Surrogate-model predictions

cubic NiAl(110)/tetragonal Hf3Te2(001) interface by surrogate r2SCAN+rVV10 -> work of separation (WoS) 0.5 J m-2
monoclinic HfZrO4(001) [ferroelectric hafnia (100)]/hexagonal ZnO(10-10) interface by surrogate r2SCAN+rVV10 -> work of separation (WoS) 1.81 J m-2